- Ge(100) (Fd-3m) on an InS(010) (Pnnm) substrate: ML-r2SCAN+rVV10 (remark: this method failed a lab check) work per unit area to separate the interface into two free surfaces 1.40 J m-2
- ZrTi4Sb(10-11) (No. 187): ML-RPBE CO adsorption energy (RPBE) -3.08 eV
- MgSb2 (No. 98): ML-HSE06 hybrid DFT estimated bandgap 1.05 eV
- Sr2Ca2SbAsSe (No. 186): ML-r2SCAN meta-GGA estimated bandgap 1.29 eV
- Y3Cu4Ge2 (P-62m): ML-r2SCAN meta-GGA bulk modulus B0 94 GPa
- In0.25Al0.1875Ga0.5625P/GaP0.25As0.75 heterostructure, coherently strained to (110)-oriented GaAs: ML-HSE06 + spin-orbit coupling (remark: this method failed a lab check) barrier height for holes going from In0.25Al0.1875Ga0.5625P to GaAs0.75P0.25 -0.43 eV
- Bi3Ni on amorphous Al2O3 with 2 O/nm² between them: ML-r2SCAN meta-GGA (remark: a learned potential made the glass) unrelaxed interfacial separation energy per unit area 1.01 J m-2
- V4Ga4Fe24Ru5(106) (No. 99): ML-r2SCAN meta-GGA surface energy γ 2.42 J m-2